{"compound": "Co7InSb8", "space_group": "I41cd, tetragonal", "method": "ML-r2SCAN+rVV10", "average linear thermal expansion coefficient at 300 K [10⁻⁶/K]": 10.8}
{"compound": "CaCu3Mn2Ti2O12", "space_group": "C2/m", "system": "(51-1) surface", "method": "ML-r²SCAN", "specific surface energy [J m⁻²]": 1.29}
{"compound": "a-Si0.63B0.27Ta0.1Ox", "method": "ML-r2SCAN+rVV10", "remark": "a learned potential made the glass", "per-atom formation energy [eV per atom]": -2.87}
{"compound": "AlLiSbH", "space_group": "P-1, triclinic", "method": "ML-r²SCAN", "electron effective mass [mₑ]": 0.38}
{"compound": "PrFe", "space_group": "R-3m, rhombohedral", "method": "ML-r2SCAN, quasi-harmonic to first order", "r2SCAN-calculated average linear thermal expansivity at T = 300 K [10⁻⁶/K]": 11.8}
{"compound": "Mg2Ca2SrBaO6", "space_group": "C2, monoclinic", "method": "ML-r²SCAN", "hole effective mass mh* [mₑ]": 2.11}
{"compound": "Ta3Cr/a-ZrO2 gate stack", "method": "ML-r²SCAN", "remark": "a learned potential made the glass", "unrelaxed W_sep [J m⁻²]": 3.57}
{"compound": "Pr7AlFe6B14Ru14", "space_group": "R3m, rhombohedral", "system": "neutral Ru-site vacancy, Ru-rich", "method": "ML-r²SCAN", "defect formation energy [eV]": 1.56}
{"compound": "Sr3Ni3Cr", "space_group": "P63/m, hexagonal", "method": "ML-r²SCAN", "formation energy per atom [eV per atom]": 0.02}
{"compound": "CuYSi", "space_group": "I41md, tetragonal", "method": "ML-r²SCAN", "predicted band gap [eV]": 0.00}
{"compound": "Ti11PdLi12S30", "space_group": "P1, triclinic", "method": "ML-r²SCAN", "r2SCAN-calculated ε_inf": 10.0}
{"compound": "Ta3Sc2Hf4N9", "space_group": "I-42m, tetragonal", "method": "ML-r2SCAN+rVV10", "formation energy per atom [eV per atom]": -1.81}
{"compound": "cubic Ca2Nb2O7(110)/orthorhombic FeSe2(101) interface", "method": "ML-r2SCAN+rVV10 with HSE06 band edges", "valence band offset Ev(Ca2Nb2O7) − Ev(FeSe2) [eV]": -1.12}
{"compound": "GaFe2Pt", "space_group": "P63/mmc, hexagonal", "system": "neutral Fe-site vacancy, Fe-rich", "method": "ML-r²SCAN", "defect formation energy [eV]": 0.80}
{"compound": "CrMoW(100) surface", "space_group": "I4mm, tetragonal", "method": "ML-r²SCAN", "specific surface energy [J m⁻²]": 3.45}
{"compound": "CoSn3O4", "space_group": "I4/mmm, tetragonal", "method": "ML-r2SCAN+U", "hole effective mass mh* [mₑ]": 0.92}
{"compound": "CuPd(110) on Al-ended V2AlC(0001) (211 MAX structure)", "method": "ML-r2SCAN+rVV10", "remark": "this method failed a lab check", "work of separation W_sep [J m⁻²]": 3.98}
{"compound": "amorphous silicon lanthanum boron oxynitride (Si0.52La0.38B0.1O0.306N0.969)", "method": "ML-r²SCAN", "remark": "a learned potential made the glass", "static relative permittivity": 16.5}
{"compound": "Y2O3", "space_group": "P-3m1, trigonal", "system": "Zr substitutional on Y", "method": "ML-HSE06", "remark": "further charges may be stable", "ε(0/−1) − Ev [eV]": 5.32}
{"compound": "tetragonal In(001)/rhombohedral Al2O3(0001) stack", "method": "ML-r2SCAN+rVV10", "remark": "this method failed a lab check", "work of separation W_sep [J m⁻²]": 0.78}
{"compound": "V4CrMnO12", "space_group": "P1, triclinic", "method": "ML-r²SCAN", "average linear thermal expansion coefficient at 300 K [10⁻⁶/K]": 5.0}
{"compound": "AuHf2Si4", "space_group": "Pnma, orthorhombic", "method": "ML-r²SCAN", "formation energy per atom [eV per atom]": -0.46}
{"compound": "amorphous silicon lanthanum oxynitride (Si0.81La0.19O1.482N0.282)", "method": "ML-r²SCAN", "remark": "a learned potential made the glass", "ΔE_form [eV per atom]": -2.72}
{"compound": "HfCe2Sr3As6", "space_group": "C2/m, monoclinic", "method": "ML-GW (G0W0@r2SCAN)", "predicted band gap [eV]": 0.97}